These calculated values have been blurred a little, so none is exact

[approximate HSE06] α-Al2O3, nearest-neighbor pair of a titanium atom occupying an aluminum site and substitutional calcium on the aluminum sublattice: 0/-1 ionization level above the VBM = 4.62 eV
[approximate HSE06] bixbyite Sc2O3, first-neighbour pair formed by Si on the Sc sublattice and one Mg atom in place of a host Sc atom: transition level for +1/0 relative to the VBM = 0.69 eV
[approximate HSE06] wurtzite GaN, Al_Ga substitutional defect and one F atom in an interstitial position on neighbouring sites (remark: Al_Ga–F_i can rearrange into a lower defect): position of the +1/-1 level above the VBM = 0.43 eV
[approximate HSE06] molybdenite (MoS2) (P63/mmc), substitutional P on the S site as a nearest neighbour of a vacant Mo site (remark: P_S–v_Mo(0) can rearrange into a lower defect; P_S–v_Mo(-1) can rearrange into a lower defect; P_S–v_Mo can rearrange into a lower defect): 0/-1 charge-state transition energy above the VBM = 0.72 eV
[approximate HSE06] BN (F-43m), magnesium replacing a boron atom: 0/-1 charge-state transition energy above the VBM = 0.65 eV
[approximate HSE06] quartz (SiO2) (P3221), complex of a C_O substitution and Zr at a Si site (remark: the host may rearrange around C_O–Zr_Si(+1)): transition level above valence band (+1/0) = 3.78 eV
[approximate HSE06] cubic Y2O3, F on O's site: E(+1/-1) − E_VBM = 4.65 eV
[approximate HSE06] HfZrO4 (Pc), W at a Hf site paired with an O_i interstitial, an ordered alloy: 0/-1 charge-state transition energy above the VBM = 3.51 eV